Al$_2$Co$_3$Si$_3$ (space group P$\bar{1}$, no. 2) by ML-r2SCAN → Drude plasma frequency 2.59 eV
Mg$_3$MnPt$_4$ (space group Immm, no. 71) by ML-r2SCAN → Drude plasma frequency 4.60 eV